Output of a DFT surrogate for real and hypothetical materials (not simulated directly):

With ML-r2SCAN+rVV10, we obtain for AlSiBOx glass (Al:Si:B = 42:35:23) (remark: a learned potential made the glass) a density of 2.4 g cm⁻³.
With ML-r2SCAN+rVV10, we obtain for BaSiZnOx glass (Ba:Si:Zn = 55:23:22) (remark: a learned potential made the glass) a density of 5.1 g cm⁻³.
Calculations on Ni–Pd–P–N glass (61 at.% Ni, 9 at.% Pd, 5 at.% P and 25 at.% N) with ML-r2SCAN (remark: a learned potential made the glass) yield a density of 7.7 g cm⁻³.
With ML-r2SCAN+rVV10, we obtain for Ga–Hf–Se glass (26 at.% Ga, 12 at.% Hf and 62 at.% Se) (remark: a learned potential made the glass) a density of 5.7 g cm⁻³.